SnTe (space group Pnma), As on Te's site / ML-r2SCAN+rVV10 with HSE06 band edges (remark: further charges may be stable) / transition level ε(0/1-) measured from the VBM 0.00 eV
AlGe2BP2Se4 (space group P2_1/m, #11) / ML-r2SCAN+rVV10 (remark: without LO-TO splitting) / highest optical phonon frequency at Γ 824 cm-1
Bi2S2IBr (space group Pmm2, #25) / ML-r2SCAN+rVV10 / formation enthalpy -0.53 eV/atom
La0.5Bi0.5Al0.75Sc0.25O3/LaAlxSc1−xO3 (x = 0.75) heterojunction (substrate: CaTiO3(001)) / an ML model of a dielectric-dependent hybrid with spin–orbit coupling (remark: this method failed a lab check) / VBO (La0.5Bi0.5Al0.75Sc0.25O3 relative to LaAl0.75Sc0.25O3) 0.45 eV
non-crystalline GeO2–P2O5–La2O3 (68.4 mol% GeO2, 19.7 mol% P2O5, 11.8 mol% La2O3) / ML-r2SCAN meta-GGA (remark: a learned potential made the glass) / zero-frequency dielectric constant 8.4
(110)-oriented SnCa2Ge2 surface (space group P4/mbm, #127) / ML-r2SCAN meta-GGA / vacuum work function 3.49 eV
Ga6BeSr2O12 (space group P6_3, #173) / ML-r2SCAN meta-GGA (remark: without LO-TO splitting) / highest optical phonon frequency at Γ 904 cm-1
(101)-oriented W2Fe2O9 surface (space group Cmc2_1, #36) / ML-RPBE / RPBE adsorption energy of N 2.41 eV
GaAs1−xSbx (x = 0.0625)/InxAl1−xP (x = 0.25) heterojunction (substrate: GaAs(001)) / ML-HSE06 with spin–orbit coupling (remark: this method failed a lab check) / CBO (In0.25Al0.75P relative to GaAs0.9375Sb0.0625) -0.03 eV
(100)-oriented BaO3 surface (space group P-42_1m, #113), from the bulk band edges / ML-HSE06 hybrid DFT / valence band maximum below the vacuum level 5.84 eV
non-crystalline La2O3–SiO2–Al2O3 (56.3 mol% La2O3, 31.9 mol% SiO2, 11.8 mol% Al2O3) / an ML model of a learned potential / density 5.26 g/cm^3
Ge(111) with a VP4 overlayer / ML-r2SCAN meta-GGA / interface energy per unit area 0.99 J m-2
R3m Sb2TeSe2(0001) on P42/mnm TiO2(110) / ML-r2SCAN+rVV10 with HSE06 band edges / VBO (Sb2TeSe2 relative to TiO2) 2.71 eV
C16H32N8O4PtS4 (space group P-1) / ML-r2SCAN and r2SCAN+rVV10 / high-frequency dielectric constant 3.10
AlNi8Gd3 (space group P6_3/mmc, #194) / ML-r2SCAN meta-GGA / estimated band gap 0.00 eV
NaPb2Cl5 (space group P21/c) / ML-r2SCAN+rVV10 (remark: without LO-TO splitting) / highest optical phonon frequency at Γ 234 cm-1
MoS2 (space group P6_3/mmc, #194), Sn_S / an ML model of the study of a defect (r2SCAN+rVV10, against HSE06's band edges) (remark: further charges may be stable) / ΔH_f of the defect at E_F = E_VBM + E_g/2 in its most favorable growth limit 2.08 eV
crystalline AuPt on amorphous SiO2 / ML-r2SCAN meta-GGA (remark: a learned potential made the glass) / unrelaxed work of separation 0.25 J m-2
AlZn2LaSi (space group Imm2, #44) / ML-r2SCAN+rVV10 / estimated band gap 0.00 eV
Mo2PrSr3AsO12 (space group R-3c, #167) / ML-HSE06 hybrid DFT / low-frequency dielectric constant 28.2
AlScO3/BaxSr1−xHfO3 (x = 0.5) heterojunction (substrate: LaScO3(001)) / an ML model of a dielectric-dependent hybrid with spin–orbit coupling (remark: this method failed a lab check) / VBO (AlScO3 relative to Ba0.5Sr0.5HfO3) 0.47 eV
Ti6CuO4 (space group R-3m, #166), neutral Vac_O, O-rich / ML-r2SCAN meta-GGA / defect formation enthalpy ΔH_f 5.39 eV
TiGaLiGeO6 (space group Cm, #8) / ML-r2SCAN meta-GGA / valence-band hole effective mass 2.93 m_0
monolayer arsenene on Au(110) / ML-r2SCAN+rVV10 with HSE06 band edges (remark: this method failed a lab check) / n-type barrier height 0.65 eV
BaHf0.75Ti0.25O3/KTaO3 on K0.5Na0.5NbO3(001) / an ML model of a dielectric-dependent hybrid with spin–orbit coupling (remark: this method failed a lab check) / CBO (KTaO3 relative to BaHf0.75Ti0.25O3) -0.72 eV
GaN(000-1) with a PtGa2 overlayer / ML-r2SCAN with HSE06 band edges (remark: this method failed a lab check) / n-type barrier height 1.42 eV
BAs(110) with a MgRh overlayer / ML-r2SCAN meta-GGA / interface energy per unit area 0.58 J m-2
amorphous Sb23Ge9Se63Te5 / ML-r2SCAN+rVV10 (remark: a learned potential made the glass) / density 4.90 g/cm^3
Y3AsN5 (space group Pnna, #52) / ML-r2SCAN meta-GGA / G 71 GPa
Mn3In2F8 (space group C2/m) / ML-r2SCAN+rVV10 (remark: without LO-TO splitting) / highest optical phonon frequency at Γ 405 cm-1
Cr6CaSe8 (space group R-3, #148), neutral Vac_Se, Se-rich / ML-r2SCAN meta-GGA / defect formation enthalpy ΔH_f 2.61 eV
orthorhombic P(010)/cubic CdTe(110) heterojunction / ML-r2SCAN+rVV10 with HSE06 band edges / VBO (P relative to CdTe) 0.88 eV